Estimates, from a fitted model

# ML-estimated room-temperature thermal conductivity [W/mK]; ML-estimated incompressibility [GPa]; ML-estimated formation enthalpy [eV/atom]; ML-estimated hardness H [GPa]; ML-estimated Young modulus [GPa]
NaTlSe2 0.69, 25, -0.66, 0.75, 32
Ce0.99La0.01OSbSe2 0.76, 66, -1.8, 2.4, 68
hexagonal Mg0.3Zn0.7Se (P63mc, no. 186) 3.9, 59, -1.1, 1.6, 63
LiGdGeW2O10 2.6, 130, -2.5, 6.2, 120
Ga2VAl 7.2, 120, -0.24, 2.9, 210
Ag0.94H0.06MgVO4 1.6, 100, -2.2, 5.4, 100
Rb2NaNdB2O6 1.3, 63, -2.7, 4.3, 69
BiSbO3 1.4, 43, -1.4, 2.8, 64
V4Hg7S3O26 1.5, 65, -1.5, 3.0, 59
Cu3NbS2.8Se1.2 2.9, 44, -0.68, 3.5, 65
cubic YNi0.95Pd0.05Sb (F-43m, no. 216) 2.5, 100, -1.0, 5.5, 140
Ho2Cd3As8Si3 2.0, 65, -0.49, 5.2, 76
BaP 1.8, 37, -1.2, 2.8, 51
ZnSiSb2 13, 59, -0.06, 5.6, 80
EuGa4Te7 1.0, 30, -0.73, 2.3, 42
RbCd2Cl5 0.78, 18, -1.6, 0.50, 23
ZnAg2S2 0.50, 65, -0.42, 0.9, 54
Ga2Ge2O7 7.9, 120, -2.1, 9, 150
LiNdS2 2.0, 51, -2.1, 2.6, 75
La8Bi2S15 0.8, 67, -2.0, 2.5, 80
LaAsSe3 0.75, 48, -1.2, 1.7, 56
Te2CrAg (R3m) 0.61, 46, -0.32, 1.3, 48
ReGe2O6 8, 170, -1.8, 12, 230
Pt0.6Ru0.4 78, 290, 0.01, 1.6, 340
Rb3AlP2 1.1, 20, -0.64, 1.6, 23
Tb2Ti2S1.98Se0.02O5 2.8, 130, -3.2, 6.7, 160
Mn2.94Si2Ge0.06Te6 1.6, 27, -0.36, 1.7, 36
NaCdI3 0.41, 16, -1.0, 0.52, 19
YAuAs 2.0, 90, -1.0, 3.5, 110
trigonal Bi2YbZn2 (P-3m1, no. 164) 1.9, 46, -0.41, 1.7, 49
TbGaO3 5.7, 190, -3.1, 12, 240
YPdAs 2.4, 110, -1.3, 4.3, 130